Machine-learning estimates, not calculations

We ran ML-predicted r2SCAN+rVV10 on GeTe(111) (Fm-3m) on Rb2S3(110) (Cmc2_1) and found that its work of separation is 0.42 J/m².

When BaTiF6(11-20) (R-3m) on MgTa2O6(100) (P4_2/mnm) is calculated with ML-predicted r2SCAN+rVV10, the work of separation is 0.3 J/m².

When Tm(0001) (P6_3/mmc) on Cu3Al(100) (Pmmn) is calculated with ML-predicted r2SCAN+rVV10, the work of separation is 3.25 J/m².

When P63/mmc Nb4AlC3(0001) on Fm-3m HfO2(111) is calculated with ML-predicted r2SCAN+rVV10 (remark: this method failed a lab check: work of separation), the work of separation is 1.86 J/m².